Machine-learning estimates for materials that may not exist.

[ML-r2SCAN+rVV10 with HSE06 band edges] cubic GaSb(110)/orthorhombic FeP₂(010) heterointerface: valence band offset ΔE_v (positive if lower in FeP₂) = 1.0 eV
[ML-r2SCAN+rVV10 with HSE06 band edges] cubic BaTe(100)/hexagonal GdInO₃(101̄0) heterointerface (remark: 4f levels left out): valence band offset ΔE_v (positive if lower in GdInO₃) = 2.2 eV
[ML-r2SCAN+rVV10 with HSE06 band edges] cubic BaTe(100)/β-TeO₃(011̄2) heterointerface: valence band offset ΔE_v (positive if lower in TeO₃) = 2.6 eV
[ML-r2SCAN+rVV10 with HSE06 band edges] monoclinic InTaO₄(010)/α-CdP₂(010) heterointerface: valence band offset ΔE_v (positive if lower in CdP₂) = -3.0 eV